Estimates, from a fitted model

Table. ML-estimated band gap [electron volts].
BaLi2SiTe4 (I-42m): 1.85
Li₂ZrSO₆: 5.55
BaCr₂GeS₆: 1.64
Co₃SO₆: 3.59
Cu0.99Na0.01BiP2Se6 (P-31c): 1.23
ordered Hg₀.₅Mg₀.₅O: 3.24
Cr₁.₅CdB₀.₅O₄: 2.55
BaTe₀.₅₅O₀.₃₅S₀.₁ (Fm-3m, no. 225): 2.74
K₁.₈Rb₀.₂BiO₄: 2.13
Er₀.₅₅Ca₀.₄₅MnO₃: 1.33
Ga₂.₄B₃.₆As: 2.47
BaBi₀.₁B₀.₉PF₁₀: 8.47
Sr₄Sb₂O (I-42d, no. 122): 1.33
Mg5V2O10: 3.37
Li2MgP2O7: 7.90
Li₀.₈Ag₀.₂GaSe₂: 2.54
Rb₃Nd₀.₉₉Y₀.₀₁P₂O₈: 7.03
Co₃W₂Br₆O₂₄: 3.03
Bi0.1CrO4Sb0.9: 2.51
BiCsS6Sn2: 1.85
Ba₈Sc₁₀B₁₂O₈.₂Se₃₂.₈: 2.11
Al1.02In1.96Ga1.02P3.2As0.8: 2.06
Gd₀.₉₉Eu₀.₀₁H₃O₃: 5.72
C₁₀Br₀.₁H₇.₉: 3.55